Machine-learning estimates, not calculations

When Fm-3m Pd(111) on P63/mmc Zr(10-10) is calculated with ML-predicted r²SCAN+rVV10, the work of separation is 5 J/m².